These calculated values have been blurred a little, so none is exact

approximate r2SCAN gives vacancy-mediated Zr_Ti (V_Ti partner) [-4] in TiO2 (anatase) (remark: The r2SCAN search in 96 sites also met a path whose top is at only about 2.0 eV) a kinetic barrier to long-range diffusion (in all three dimensions) of 2.69 eV.

approximate r2SCAN predicts that Mg migration by the interstitial mechanism in SiC in P63mc (4H, charge +2) has a migration enthalpy (within the (0 0 1) plane) of 2.18 eV.

approximate HSE06 gives Ni atom at an interstitial site [0] in AlN (wurtzite) a migration barrier (within the (0 0 1) plane) of 1.09 eV.

approximate r2SCAN gives Ni on interstitial sites carrying total charge +2 in rutile GeO2 (unpaired electrons: 2) (remark: By the program's test, r2SCAN's top is a crossing of two electronic states, and not a smooth saddle) a long-range migration barrier (along [0 0 1]) of 1.38 eV.

approximate HSE06 predicts that Sb atom at an interstitial site carrying total charge +1 in zinc-blende InP has a diffusion barrier (in all three dimensions) of 0.83 eV.